ML-r2SCAN+rVV10 with HSE06 band edges gives a film of Fe (100) [Im-3m] on BaSnO3 (110) [Pm-3m], lattice match 2 (remark: this method failed a lab check) a Schottky barrier Φ_n of -0.5 eV. ML-r2SCAN+rVV10 with HSE06 band edges predicts that a film of Zr2Si (101) [I4/mcm] on TiCoSb (110) [F-43m] (remark: this method failed a lab check) has a Schottky barrier Φ_n of 0.6 eV. ML-r2SCAN+rVV10 with HSE06 band edges predicts that a film of WN (0001) [P-6m2] on HfS2 (0001) [P-3m1] (remark: this method failed a lab check) has a Schottky barrier Φ_n of 0.3 eV. ML-r2SCAN+rVV10 with HSE06 band edges predicts that P42/mnm IrO2(100) on C2/m AlNbO4(001) (remark: this method failed a lab check) has a Schottky barrier Φ_n of 2.2 eV. ML-r2SCAN+rVV10 with HSE06 band edges gives P-6m2 TaN(10-11) on P41212 MgAs4(103) (remark: this method failed a lab check) a Schottky barrier Φ_n of 0.7 eV. ML-r2SCAN+rVV10 with HSE06 band edges gives a film of K (110) [Im-3m] on SrO (100) [Fm-3m], lattice match 2 (remark: this method failed a lab check) a Schottky barrier Φ_n of 1.4 eV. ML-r2SCAN+rVV10 with HSE06 band edges predicts that a film of Ti3AlN (100) [Pm-3m] on KAlF4 (001) [P4/mbm] (remark: this method failed a lab check) has a Schottky barrier Φ_n of 4.4 eV. ML-r2SCAN+rVV10 with HSE06 band edges predicts that a film of Au (111) [Fm-3m] on ScN (100) [Fm-3m] (remark: this method failed a lab check) has a Schottky barrier Φ_n of 0.2 eV. ML-r2SCAN+rVV10 with HSE06 band edges gives a film of NbGe2 (10-10) [P6222] on Bi2Te3 (0001) [R-3m] (remark: this method failed a lab check) a Schottky barrier Φ_n of -0.7 eV. ML-r2SCAN+rVV10 with HSE06 band edges predicts that P-6m2 WN(10-10) on Imma Zn2SnO4(001) [spinel (100)] (remark: this method failed a lab check) has a Schottky barrier Φ_n of 0.0 eV. ML-r2SCAN+rVV10 with HSE06 band edges gives P42/mnm RuO2(100) on P-31m CaSb2O6(11-20) (remark: this method failed a lab check) a Schottky barrier Φ_n of 1.8 eV. ML-r2SCAN+rVV10 with HSE06 band edges gives Pnma Ni2Si(001) on Pnma Sb2S3(100) (remark: this method failed a lab check) a Schottky barrier Φ_n of 0.8 eV. ML-r2SCAN+rVV10 with HSE06 band edges predicts that a film of LaGa2 (0001) [P6/mmm] on InGaO3 (0001) [P63/mmc] (remark: this method failed a lab check) has a Schottky barrier Φ_n of -0.5 eV. ML-r2SCAN+rVV10 with HSE06 band edges gives Pm-3m CuAu3(110) on Pm-3m SrZrO3(110) (remark: this method failed a lab check) a Schottky barrier Φ_n of 1.9 eV. ML-r2SCAN+rVV10 with HSE06 band edges predicts that a film of Au (111) [Fm-3m] on CaZn2As2 (0001) [P-3m1] (remark: this method failed a lab check) has a Schottky barrier Φ_n of 1.0 eV. ML-r2SCAN+rVV10 with HSE06 band edges gives a film of Cr3C (011) [Pnma] on MgO (100) [Fm-3m] (remark: this method failed a lab check) a Schottky barrier Φ_n of 2.6 eV.